Q: What does ML-r2SCAN give for Po2In4Ga (C2/m, #12)?
A: The plasma frequency ω_p is 4.28 eV.

Task: estimate the ML-r2SCAN result for the (Ga_Zn + Zn_Ga) defect complex in CsZn4Ga3O9 (P2/c, #13) (charge: 0).
Answer: formation energy of a close antisite pair 0.28 eV

Q: What does ML-r2SCAN give for Ca2SrSi2 (I4/mmm, #139) (remark: without LO-TO splitting)?
A: The highest phonon wavenumber at q = 0 (without LO–TO splitting) is 338 1/cm.

Task: estimate the ML-r²SCAN+rVV10 result for the HfN(100)–monolayer Bi2Te3 interface.
Answer: work of adhesion W_adh for rigid separation 1.39 J/m2

Task: estimate the ML-r2SCAN result for the (11-20) surface of MgCdSe2 (P3m1).
Answer: ionization potential 6.19 eV

Q: What does ML-r2SCAN give for the (105) surface of Ca3Pd12Bi (P4/mmm)?
A: The CO adsorption energy using the regularized-restored SCAN (r²SCAN) functional is -2.24 eV.

Q: What does ML-r²SCAN+rVV10 give for amorphous (In2O3)0.429(HfO2)0.371(ZrO2)0.2 (remark: a learned potential made the glass)?
A: The energy of formation from the elements is -2.61 eV/atom.

Task: estimate the ML-r²SCAN with HSE06 band edges result for Sb on Se's site in Cu2CdSnSe2S2 (Fmm2) (in the growth that favours it most) (remark: further charges may be stable).
Answer: formation energy with the Fermi level at midgap 1.40 eV

Q: What does ML-RPBE give for a (103)-oriented V2RuC2 surface (Immm, #71)?
A: The ΔE_ads(OH) at the RPBE level is -0.66 eV.

Task: estimate the ML-HSE06 with spin-orbit coupling result for BiRbTe2 (R-3m, #166).
Answer: estimated E_g 1.11 eV

Q: What does ML-r2SCAN give for AuAg2Li (Fm-3m, #225)?
A: The formation enthalpy is -0.23 eV/atom.

Task: estimate the ML-r²SCAN+rVV10 result for a L12 Ni3Si(100)/triclinic Bi4O7(010) junction (remark: this method failed a lab check).
Answer: ideal work of separation 1.98 J/m2

Q: What does ML-HSE06 give for PuPb3Ag2O6 (P4mm, #99)?
A: The estimated E_g is 2.32 eV.

Q: What does an ML model of the study of adsorption in HSE06+D4 (starting from r²SCAN's structures) give for a (001)-oriented Rh3HoGe surface (I4mm, #107)?
A: The ΔE_H* (HSE06+D4) is -1.00 eV.

Task: estimate the ML-HSE06+SOC result for the interface of In0.6875Ga0.3125As0.1875P0.8125 with CdMgS (Cd content 12.5%), coherently strained to (001)-oriented GaAs0.5P0.5 (remark: this method failed a lab check).
Answer: hole barrier from the first layer into the second layer 2.10 eV

Q: What does ML-r²SCAN+U give for PaCo2Rb3O6 (C2/m, #12)?
A: The estimated E_g is 2.91 eV.

Task: estimate the ML-r2SCAN result for Zr5Ge3 on AlGaN2(0001).
Answer: interfacial energy 0.80 J/m2

Q: What does ML-r2SCAN give for a (21-31)-oriented Ru5PdNb surface (R3, #146)?
A: The vacuum work function is 4.65 eV.

Q: What does ML-r²SCAN+rVV10 give for a bcc Na(110)/tetragonal Ti5Si4(001) junction (remark: this method failed a lab check)?
A: The ideal work of separation is 1.26 J/m2.

Task: estimate the ML-r2SCAN result for a (001)-oriented In3Ag2Ba2 surface (C2/m, #12).
Answer: E_ad of H using r²SCAN -0.21 eV

Q: What does ML-r²SCAN+rVV10 give for AlZnNaS3 (Cc, #9) (remark: without LO-TO splitting)?
A: The highest phonon wavenumber at q = 0 (without LO–TO splitting) is 475 1/cm.

Task: estimate the ML-r2SCAN result for the Ru impurity in Au at T = 600 K.
Answer: grain boundary segregation free energy -0.10 eV

Task: estimate the ML-r²SCAN+rVV10 result for amorphous Si53Sr32Ge15 oxide (remark: a learned potential made the glass).
Answer: modulus of elasticity 62 GPa

Task: estimate the ML-r2SCAN result for the (10-1) surface of LaP7 (P21/c).
Answer: ionization potential 4.75 eV